Surrogate-model predictions for possibly hypothetical materials

With ML-r2SCAN+rVV10, we obtain for BaO(100)/LiI(111) (remark: this method failed a lab check) a separation work of 0.62 J m⁻².
Calculations on Sb₂Te(0001)/monoclinic ZrO₂(111̄) with ML-r2SCAN+rVV10 (remark: this method failed a lab check) yield a separation work of 0.37 J m⁻².
With ML-r2SCAN+rVV10, we obtain for hexagonal BN(0001)/tetragonal BaTiO₃(100) (remark: this method failed a lab check) a separation work of 0.47 J m⁻².
With ML-r2SCAN+rVV10, we obtain for LiBr(100)/KO(111) (remark: this method failed a lab check) a separation work of 0.15 J m⁻².
With ML-r2SCAN+rVV10, we obtain for P4/mmm TiAl(110) on Fd-3m ZnAl2O4(100) (remark: this method failed a lab check) a separation work of 2.82 J m⁻².
Calculations on Pnma SrIn2O4(001) on R-3 MgPdF6(0001) with ML-r2SCAN+rVV10 (remark: this method failed a lab check) yield a separation work of 1.48 J m⁻².
With ML-r2SCAN+rVV10, we obtain for P63/mmc Ho(10-10) on I4/mmm Na2HgO2(001) (remark: this method failed a lab check) a separation work of 4.60 J m⁻².
With ML-r2SCAN+rVV10, we obtain for RhTe(101̄1)/WC(101̄1), coincidence cell 4 (remark: this method failed a lab check) a separation work of 2.99 J m⁻².
With ML-r2SCAN+rVV10, we obtain for CdZnTe₂(100) [zincblende (110)]/AlGaAs₂(100) [zincblende (110)], coincidence cell 2 (remark: this method failed a lab check) a separation work of 0.68 J m⁻².
Calculations on Rh(111)/Ba₂Nb₅O₉(001) with ML-r2SCAN+rVV10 (remark: this method failed a lab check) yield a separation work of 2.10 J m⁻².
With ML-r2SCAN+rVV10, we obtain for VP(101̄0)/Nb₃S₄(101̄0) (remark: this method failed a lab check) a separation work of 1.57 J m⁻².
With ML-r2SCAN+rVV10, we obtain for Bi₄Te₃(101̄4)/IrF₃(011̄2) (remark: this method failed a lab check) a separation work of 1.40 J m⁻².
Calculations on P-3m1 TiSe2(0001) on F-43m SiGe(110) with ML-r2SCAN+rVV10 (remark: this method failed a lab check) yield a separation work of 0.56 J m⁻².
Calculations on RbN₃(100)/Y₂Ge₂O₇(001) with ML-r2SCAN+rVV10 (remark: this method failed a lab check) yield a separation work of 0.79 J m⁻².
With ML-r2SCAN+rVV10, we obtain for Fm-3m SrF2(110) on R-3c Al2O3(0001) (remark: this method failed a lab check) a separation work of 1.58 J m⁻².
Calculations on Nb₄AlC₃(0001)/Si(111) with ML-r2SCAN+rVV10 (remark: this method failed a lab check) yield a separation work of 3.77 J m⁻².